Surrogate-model predictions

tetragonal Na4OI2 (001) on top of trigonal BaMg2Sb2 (10-11); surrogate r2SCAN+rVV10; work per unit area to separate the interface into two free surfaces: 0.32 J/m^2
Pm-3m VTc(110) on Pnma BaBr2(100); surrogate r2SCAN+rVV10 (remark: this method failed a lab check: work of separation); work per unit area to separate the interface into two free surfaces: 0.81 J/m^2
Zr(0001) on Nb2C(0001) (anti-CdI2 structure); surrogate r2SCAN+rVV10 (remark: this method has passed no lab check, and failed one on pairs that react); reversible work per unit area to separate the interface into two free surfaces: 4.47 J/m^2
rhombohedral PtTe (0001) on top of cubic PbTe (111); surrogate r2SCAN+rVV10 (remark: this method failed a lab check: work of separation); work per unit area to separate the interface into two free surfaces: 0.4 J/m^2
tetragonal MnPt (001) on top of monoclinic As2Te3 (100); surrogate r2SCAN+rVV10 (remark: this method failed a lab check: work of separation); work per unit area to separate the interface into two free surfaces: 2.45 J/m^2
F-43m CdSe(100) on Fm-3m CoO(100); surrogate r2SCAN+rVV10; work per unit area to separate the interface into two free surfaces: 0.9 J/m^2
orthorhombic RuB2 (110) on top of hexagonal PtSn (10-10); surrogate r2SCAN+rVV10; work per unit area to separate the interface into two free surfaces: 2.15 J/m^2
hexagonal C (0001) on top of monoclinic CaGa4O7 (20-1); surrogate r2SCAN+rVV10 (remark: this method failed a lab check: work of separation); work per unit area to separate the interface into two free surfaces: 0.26 J/m^2